Estimates, from a fitted model

For each compound: ML-estimated shear modulus μ [GPa]; ML-estimated incompressibility [GPa]; ML-estimated formation enthalpy [eV/atom]; ML-estimated tensile modulus [GPa]; ML-estimated Debye temperature [K]
AuZn2: 28.2 108 -0.21 79 220
V0.3Ti2.7Al1.1N1.8: 118 189 -1.32 290 680
TaCd2N3: 45.4 132 -0.42 120 290
Cr2AlB: 127 176 -0.30 310 680
Ni4Sb9.06Sn2.94 [Im-3]: 40.3 81 -0.22 100 240
Rb2Fe0.1Pt2.9S4: 9.6 26.3 -0.77 25 140
Sc2Al0.85Ga0.15: 42.6 76 -0.47 110 400
Al2Fe3: 71 129 -0.24 180 480